Estimates for ideal, clean interfaces

formula & method & remark & W$_{sep}$ [J m-2] \\
\hline
Pnma Cr3C2(101) on Cmcm SnSe(010) & surrogate r2SCAN+rVV10 & this method failed a lab check: work of separation & 1.77 \\
KO(010)/MgF$_2$(100) & surrogate r2SCAN+rVV10 & - & 0.34 \\
WC(11$\bar{2}$0)/NbGa$_3$(001) & surrogate r2SCAN+rVV10 & - & 3.75 \\
Hf$_5$Si$_3$(10$\bar{1}$0)/Zn$_3$P$_2$(100) & surrogate r2SCAN+rVV10 & this method failed a lab check: work of separation & 2.85 \\
Ba$_2$TiSi$_2$O$_8$(100)/CdCl$_2$(0001) & surrogate r2SCAN+rVV10 & - & 0.36 \\
SrTiO$_3$(110)/BeF$_2$(10$\bar{1}$1) & surrogate r2SCAN+rVV10 & - & 1.21 \\
TaN(10$\bar{1}$0) [P$\bar{6}$m2]/tetragonal MoO$_2$(100) & surrogate r2SCAN+rVV10 & - & 0.94 \\
Mo(110)/ThIr$_5$(0001) & surrogate r2SCAN+rVV10 & - & 5.82 \\
NbGa$_3$(001)/SrTiN$_2$(001) & surrogate r2SCAN+rVV10 & this method failed a lab check: work of separation & 1.69 \\
RuO$_2$(101)/Co$_2$MnGe(100) & surrogate r2SCAN+rVV10 & - & 3.24 \\
Ru(0001)–aluminium diboride-structured MgB$_2$(10$\bar{1}$1) interface & surrogate r2SCAN+rVV10 & this method has passed no lab check, and failed one on pairs that react & 4.01 \\
TiN(001)–aluminium diboride-structured YB$_2$(10$\bar{1}$1) interface & surrogate r2SCAN+rVV10 & this method has passed no lab check, and failed one on pairs that react & 2.04 \\